ML estimates for known or invented materials

yttrium platinum antimonide Y<sub>3</sub>Pt<sub>12</sub>Sb in P4/mmm, #123 by ML-r²SCAN → reflectance at 450 nm 58.0 %
Fe<sub>2</sub>O(AsO<sub>4</sub>) in Pnma, #62, absolute temperature 300 K by ML-r2SCAN+U → constant-volume heat capacity 2.59 MJ/(m³ K)
ordered Ca<sub>5</sub>Mg<sub>1.5</sub>Zn<sub>0.5</sub> in Imm2, #44 by ML-r²SCAN → reflectance at 550 nm 70.2 %
yttrium gallium silver oxide Y<sub>3</sub>Ga<sub>6</sub>AgO<sub>14</sub> in P2<sub>1</sub>, #4, O vacancy (V<sub>O</sub>) by ML-r2SCAN, against HSE06's band edges → min(E<sub>T</sub> − E<sub>V</sub>, E<sub>C</sub> − E<sub>T</sub>) for the deepest defect level 1.40 eV
C<sub>36</sub>H<sub>36</sub>N<sub>2</sub>O<sub>3</sub>Zn in C2, #5 by ML-r2SCAN+rVV10 shifted to the HSE06 gap → direct absorption onset at α = 10 μm⁻¹ 3.33 eV
Ba-Ru-In compound BaRuIn<sub>2</sub> in Cmcm, #63 by ML-r²SCAN → ρλ 20.6 ×10⁻¹⁶ Ω m²
LiMn<sub>2</sub>H<sub>3</sub>S<sub>2</sub>O<sub>10</sub> in C2/m, #12 by ML-r2SCAN+U → Young modulus 73 GPa
La-In-Pd-Rh compound LaIn<sub>3</sub>Pd<sub>8</sub>Rh<sub>4</sub> in P-6m2, #187 by ML-r²SCAN → wavelength of the dip in R(λ) 509 nm
Ca-Mg-Ir-Ru compound Ca<sub>8</sub>Mg<sub>4</sub>Ir<sub>7</sub>Ru in C2/c, #15 by ML-r²SCAN → density of states at the Fermi level 0.468 per eV per atom
silver gold chloride Ag<sub>3</sub>AuCl<sub>4</sub> in I-42m, #121 by ML-r2SCAN+rVV10 shifted to the HSE06 gap → n<sub>o</sub>(589 nm) 2.17
lanthanum tin chloride La<sub>2</sub>SnCl<sub>2</sub> in P-3m1, #164 by ML-r2SCAN+rVV10 shifted to the HSE06 gap → α at 589 nm (direct transitions only) 28.2 per μm
Cr3Sn5F19 in C2/c by ML-r2SCAN shifted to the HSE06 gap → index of refraction along c at a wavelength of 589 nm 1.74
CsLi<sub>2</sub>ZrAlPdO<sub>6</sub> in C2/c, #15 by ML-r²SCAN → estimated derivative of the smallest direct gap with respect to ln V -1.18 eV
hexagonal NiSb(0001) on a rhombohedral Fe<sub>2</sub>O<sub>3</sub>(01-12) substrate by ML-r2SCAN+rVV10 → shortest distance across the interface 1.84 Å
PPoBr in P3m1 by ML-r2SCAN+rVV10 → splitting between the lowest and second-lowest conduction bands 1.32 eV
scandium bismuth selenide ScBiSe<sub>3</sub> in R3m, #160 by ML-r2SCAN shifted to the HSE06 gap+SOC → estimated absorption edge offset above E<sub>g</sub> 0.057 eV